Machine-learning estimates, not calculations

formula & method & interface separation energy [J/m^2] \\
\hline
YPd$_3$(100) covered by TaN(11$\bar{2}$0) [P$\bar{6}$2m] & ML-estimated r2SCAN+rVV10 & 3.02 \\
Im-3m Ta(111) on P63/mmc Sr(10-11) & ML-estimated r2SCAN+rVV10 & 2.03 \\